Surrogate-model predictions

Task: estimate the ML-estimated r²SCAN+rVV10 result for the fcc palladium(110)/wurtz-stannite Cu2CdSiS4(110) interface (remark: this method failed a lab check: work of separation).
Answer: work of separation 1.62 J/m^2

Task: estimate the ML-estimated r²SCAN+rVV10 result for the tetragonal tantalum arsenide (101)/monoclinic PbTi3O7(001) interface (remark: this method failed a lab check: work of separation).
Answer: work of separation 1.18 J/m^2

Q: What does ML-estimated r²SCAN+rVV10 give for the WC-type zirconium monotelluride (11-20)/cubic calcium oxide (100) interface (remark: this method failed a lab check: work of separation)?
A: The work of separation is 0.74 J/m^2.

Q: What does ML-estimated r²SCAN+rVV10 give for the cubic lead sulfide (111)/trigonal GST(0001) interface?
A: The work of separation is 0.3 J/m^2.

Q: What does ML-estimated r²SCAN+rVV10 give for the cubic titanium nitride (100)/cubic lead sulfide (111) interface (remark: this method failed a lab check: work of separation)?
A: The work of separation is 0.47 J/m^2.

Task: estimate the ML-estimated r²SCAN+rVV10 result for the cubic silver oxide (110)/cubic silver chloride (110) interface.
Answer: work of separation 1.07 J/m^2

Q: What does ML-estimated r²SCAN+rVV10 give for F-43m GaP(100) on Pna21 CdP2(100)?
A: The work of separation is 1.6 J/m^2.

Q: What does ML-estimated r²SCAN+rVV10 give for the face-centered cubic nickel(110)/cubic rubidium iodide (110) interface (remark: this method failed a lab check: work of separation)?
A: The work of separation is 0.63 J/m^2.

Q: What does ML-estimated r²SCAN+rVV10 give for the monoclinic Cu2SiSe3(010)/monoclinic hafnium triselenide (10-1) interface?
A: The work of separation is 0.39 J/m^2.

Task: estimate the ML-estimated r²SCAN+rVV10 result for the trigonal silver subfluoride (10-10)/orthorhombic AuSn4(010) interface.
Answer: work of separation 1.09 J/m^2

Task: estimate the ML-estimated r²SCAN+rVV10 result for the bcc sodium(110)/triclinic calcium pyrovanadate (101) interface (remark: this method failed a lab check: work of separation).
Answer: work of separation 1.09 J/m^2

Task: estimate the ML-estimated r²SCAN+rVV10 result for the cubic thorium mononitride (100)/tetragonal MnIr(112) interface.
Answer: work of separation 2.84 J/m^2

Task: estimate the ML-estimated r²SCAN+rVV10 result for I-42m V3S(100) on Fm-3m HfN(100).
Answer: work of separation 3.47 J/m^2

Task: estimate the ML-estimated r²SCAN+rVV10 result for the monoclinic Sr2Ru3O10(100)/orthorhombic strontium bismuth tantalate (110) interface (remark: this method failed a lab check: work of separation).
Answer: work of separation 1.29 J/m^2

Task: estimate the ML-estimated r²SCAN+rVV10 result for the face-centered cubic nickel(100)/A15 trichromium silicide (110) interface.
Answer: work of separation 4.87 J/m^2

Task: estimate the ML-estimated r²SCAN+rVV10 result for a CuZn(110)/B-terminated rhenium diboride (0001) stack (remark: this method has passed no lab check, and failed one on pairs that react).
Answer: work of separation 2.22 J/m^2